Estimates for ideal, clean interfaces

TiSb2(101) covered by Ta3B2(110) / ML-estimated r2SCAN+rVV10 / work per unit area to separate the interface into two free surfaces: 3.55 J/m²
RhF3(01-12) covered by Zn2V2O7(110) / ML-estimated r2SCAN+rVV10 / work per unit area to separate the interface into two free surfaces: 1.15 J/m²
Th2N2Te(103) covered by TiW(111) [bcc (111)] / ML-estimated r2SCAN+rVV10 (remark: this method failed a lab check: work of separation) / work per unit area to separate the interface into two free surfaces: 2.05 J/m²
BAs(100) covered by AuZn(100) / ML-estimated r2SCAN+rVV10 (remark: this method failed a lab check: work of separation) / work per unit area to separate the interface into two free surfaces: 2.04 J/m²